a-SiO2/a-HfO2 interface with Pb–Ta oxide interlayer (cation ratio 75:25) by ML-r2SCAN (remark: a learned potential made the glass; this method failed a lab check; the HfO2 is largely crystalline) -> threshold voltage shift -0.73 V
a-SiO2/a-HfO2 interface with Ce–Ti oxide interlayer (cation ratio 75:25) by ML-r2SCAN (remark: a learned potential made the glass; this method failed a lab check; the HfO2 is largely crystalline) -> threshold voltage shift -0.45 V
amorphous SiO2/HfO2 with an oxide layer of 75% Nd and 25% C by ML-r2SCAN (remark: a learned potential made the glass; this method failed a lab check; the HfO2 is largely crystalline) -> threshold voltage shift -0.53 V
a-SiO2/a-HfO2 interface with Ge–Dy oxide interlayer (cation ratio 50:50) by ML-r2SCAN (remark: a learned potential made the glass; this method failed a lab check; the HfO2 is largely crystalline) -> threshold voltage shift -0.20 V
SiO2/HfO2 (amorphous, dipole layer: Tb oxide) by ML-r2SCAN (remark: a learned potential made the glass; this method failed a lab check; the HfO2 is largely crystalline) -> threshold voltage shift -0.41 V
a-SiO2/a-HfO2 interface with Cl–Tl oxide interlayer (cation ratio 75:25) by ML-r2SCAN (remark: a learned potential made the glass; this method failed a lab check; the HfO2 is largely crystalline) -> threshold voltage shift -1.05 V
a-SiO2/a-HfO2 interface with Pb–Cs oxide interlayer (cation ratio 75:25) by ML-r2SCAN (remark: a learned potential made the glass; this method failed a lab check; the HfO2 is largely crystalline) -> threshold voltage shift -1.33 V
amorphous SiO2/HfO2 with an oxide layer of 75% Nb and 25% B by ML-r2SCAN (remark: a learned potential made the glass; this method failed a lab check; the HfO2 is largely crystalline) -> threshold voltage shift -0.22 V
a-SiO2/a-HfO2 interface with U–Pm oxide interlayer (cation ratio 75:25) by ML-r2SCAN (remark: a learned potential made the glass; this method failed a lab check; the HfO2 is largely crystalline) -> threshold voltage shift -0.23 V
a-SiO2/a-HfO2 interface with Ga–Y oxide interlayer (cation ratio 75:25) by ML-r2SCAN (remark: a learned potential made the glass; this method failed a lab check; the HfO2 is largely crystalline) -> threshold voltage shift -0.03 V
a-SiO2/a-HfO2 interface with Be–V oxide interlayer (cation ratio 75:25) by ML-r2SCAN (remark: a learned potential made the glass; this method failed a lab check; the HfO2 is largely crystalline) -> threshold voltage shift 0.09 V
a-SiO2/a-HfO2 interface with B–Nb oxide interlayer (cation ratio 75:25) by ML-r2SCAN (remark: a learned potential made the glass; this method failed a lab check; the HfO2 is largely crystalline) -> threshold voltage shift -0.14 V